Estimates for ideal, clean interfaces

When the Mo₂N(001)/ScS(100) interface is calculated with ML-estimated r2SCAN+rVV10, the W_sep is 1.5 J m⁻². We ran ML-estimated r2SCAN+rVV10 on the Ni₃Si(110)/tetragonal MoO₂(100) interface and found that its W_sep is 2.1 J m⁻². When the Be(0001)/CuInSe₂(101) interface is calculated with ML-estimated r2SCAN+rVV10 (remark: this method failed a lab check: work of separation), the W_sep is 1 J m⁻². When the LuRh₂(100)/ZrIr₃(100) interface is calculated with ML-estimated r2SCAN+rVV10, the W_sep is 4.4 J m⁻².